Values estimated by a neural network.

With ML-r2SCAN, we obtain for Al$_{2}$TiO$_{5}$ (Cmcm, orthorhombic) an estimated bandgap of 3.43 eV.
Calculations on ordered Cs$_{0.5}$K$_{3.5}$ICl$_{3}$F$_{2}$ (P1, triclinic) with ML-r²SCAN+rVV10 yield an estimated bandgap of 2.60 eV.
Calculations on P63/mmc Ru(10-10) on P-3m1 MgO2H2(0001), fit 2 with ML-r²SCAN+rVV10 with HSE06 band edges (remark: this method failed a lab check) yield an electron injection barrier of 3.24 eV.
With ML-r²SCAN+rVV10, we obtain for a-Ga$_{7}$Ge$_{57}$Te$_{8}$S$_{28}$ (remark: a learned potential made the glass) an E$_{form}$ of -0.08 eV per atom.
Calculations on the Ni$_{15}$AlGe$_{4}$(100) surface (P4/mmm, tetragonal) with ML-r2SCAN yield a γ$_{surf}$ of 2.31 J/m2.
Calculations on Cr on the Sc site ($\mathrm{Cr_{Sc}}$) in ScCr$_{5}$S$_{9}$ (Pmma, orthorhombic) (under the most favorable growth conditions for the defect) with ML-r²SCAN with HSE06 band edges (remark: further charges may be stable) yield a defect formation energy E^f for a mid-gap Fermi level of 0.10 eV.
Calculations on Zn$_{2}$TiTeO$_{6}$ (R3, rhombohedral) with ML-r²SCAN+U yield a CBM effective mass of 2.01 m_e.
With ML-r²SCAN+U, we obtain for TiCF$_{7}$ (P$\bar{4}$m2, tetragonal) a CBM effective mass of 12.0 m_e.
With ML-r2SCAN, we obtain for Li$_{2}$O (P4$_{2}$/mnm, tetragonal) (remark: without LO-TO splitting) a top zone-centre optical mode of 711 cm^-1.
Calculations on a (011) slab of orthorhombic K4EuP2S8 (Ibam) with ML-r²SCAN+rVV10 yield an ionization potential of 2.83 eV.
With ML-r²SCAN+rVV10, we obtain for a-Ge$_{12}$As$_{15}$Te$_{73}$ (remark: a learned potential made the glass) an E$_{form}$ of 0.10 eV per atom.
With ML-HSE06, we obtain for K2IrO4 (C2/m) an electronic contribution to the dielectric constant of 3.94.
With ML-r²SCAN+rVV10 with HSE06 band edges, we obtain for cubic NaF(100) covered by cubic RbBr(100) a band offset VBM(RbBr) − VBM(NaF) of 2.12 eV.
With ML-r²SCAN+rVV10, we obtain for the ordered SnTe$_{0.5}$Se$_{0.5}$(100) surface (Pmc2$_{1}$, orthorhombic) (from the bulk band edges) an ionization potential of 4.53 eV.
Calculations on migration of the O vacancy in BaZnSb$_{2}$Mo$_{3}$O$_{14}$ (P2$_{1}$/c, monoclinic) (ion charge: -2, path: the easiest) with ML-r²SCAN on a learned potential's paths yield a migration energy ΔE$_{m}$ of 0.80 eV.
Calculations on CuCa$_{14}$MnO$_{16}$ (Pmmm, orthorhombic) with ML-r²SCAN+U yield a rigidity modulus of 79 GPa.
Calculations on a native Ca interstitial ($\mathrm{Ca_{i}}$) in Ba$_{2}$CaNi$_{9}$Se$_{12}$ (C222$_{1}$, orthorhombic) with ML-HSE06 (remark: further charges may be stable) yield an acceptor ionization energy (0/−) of 1.38 eV.
Calculations on GeMoO4 (C2/c) with ML-r²SCAN+U yield a CBM effective mass of 2.03 m_e.
Calculations on CsTlTcI$_{4}$Cl$_{2}$ (C222, orthorhombic) with ML-r²SCAN+rVV10 yield a rigidity modulus of 5.3 GPa.
With ML-r²SCAN with hybrid band edges, we obtain for La$_{0.7}$Sc$_{0.3}$O$_{1.5}$ deposited on GaN (remark: a learned potential made the glass; this method failed a lab check) a band offset CBM(La$_{0.7}$Sc$_{0.3}$O$_{1.5}$) − CBM(GaN) of 1.74 eV.
Calculations on amorphous Ga₀.₄₆Si₀.₄₂Sr₀.₁₂O₁.₅₁N₀.₁ with ML-r2SCAN (remark: a learned potential made the glass) yield an E$_{form}$ of -2.60 eV per atom.
Calculations on Bi$_{3}$NiO$_{6}$ (P6$_{3}$/mcm, hexagonal) with ML-r²SCAN+U yield an estimated bandgap of 0.00 eV.
With ML-HSE06, we obtain for SI (P$\bar{1}$, triclinic) an estimated bandgap of 2.23 eV.
Calculations on Pb3MgO (Pm-3m) with ML-r²SCAN+rVV10 yield a plasma frequency ω$_{p}$ of 5.27 eV.
With ML-r²SCAN+rVV10, we obtain for Na(110) in contact with Ta$_{2}$C(0001) (anti-CdI2 type) (remark: this method failed a lab check) a work of separation W$_{sep}$ of 1.51 J/m2.
With ML-r2SCAN, we obtain for the ErSb/ZnTe(110) interface a γ$_{int}$ of -0.08 J/m2.
With ML-r2SCAN, we obtain for Ca$_{2}$CoRu$_{4}$B$_{4}$ (Fmmm, orthorhombic) a formation enthalpy of -0.36 eV per atom.
With ML-r²SCAN+U, we obtain for Ga$_{2}$CoRuO$_{8}$ (Cmmm, orthorhombic) a rigidity modulus of 100 GPa.
Calculations on Pt$_{3}$ZrO$_{8}$ (P6$_{3}$/m, hexagonal) (temperature: 300) with ML-r2SCAN yield an average lattice thermal conductivity κ$_{L}$ at 300 K without isotope scattering (Boltzmann transport equation, r2SCAN) of 29.8 W/mK.
Calculations on CdS$_{0.375}$Se$_{0.5625}$Te$_{0.0625}$/In$_{0.9375}$Al$_{0.0625}$As$_{0.4375}$Sb$_{0.5625}$, coherently strained to (001)-oriented InAs with ML-HSE06 + SOC (remark: this method failed a lab check) yield a band offset CBM(In$_{0.9375}$Al$_{0.0625}$As$_{0.4375}$Sb$_{0.5625}$) − CBM(CdS$_{0.375}$Se$_{0.5625}$Te$_{0.0625}$) of 0.08 eV.
Calculations on B migration by the vacancy mechanism in Ti2B3 (Cmcm) (path: the easiest) with ML-r²SCAN on a learned potential's paths yield a migration energy ΔE$_{m}$ of 1.28 eV.
Calculations on Al$_{0.0625}$In$_{0.9375}$As/Ga$_{0.25}$Al$_{0.75}$As, coherently strained to (110)-oriented AlP with ML-HSE06 + SOC (remark: this method failed a lab check) yield a band offset CBM(Al$_{0.75}$Ga$_{0.25}$As) − CBM(In$_{0.9375}$Al$_{0.0625}$As) of 0.63 eV.